# Machine-learning estimates for possibly hypothetical materials (not simulated directly)

ML-DFT (r2SCAN) run on Sr3HfGe2O9 [P21/c], (001) surface finished: ionisation energy = 5.3 eV
ML-DFT (r2SCAN) run on triclinic Ti2Tl6O6S (102) [P-1] finished: ionisation energy = 4.9 eV
ML-r2SCAN+rVV10 run on rhombohedral InLaBr4 (11-20) [R-3m] finished: ionisation energy = 6.2 eV
ML-DFT (r2SCAN) run on trigonal Al2Ca2Se5 (11-20) [P-3m1] finished: ionisation energy = 5.1 eV
ML-DFT (r2SCAN) run on TlRa2NbO6 [R-3m], (01-12) surface finished: ionisation energy = 4.4 eV
ML-DFT (r2SCAN) run on Mg4Ta2O9 [P-3c1], (0001) surface finished: ionisation energy = 5.7 eV
ML-DFT (r2SCAN) run on orthorhombic GaNa3N2 (110) [Pmc2_1] finished: ionisation energy = 2.0 eV
ML-DFT (r2SCAN) run on monoclinic Al2Hg3Se6 (20-1) [C2] finished: ionisation energy = 5.9 eV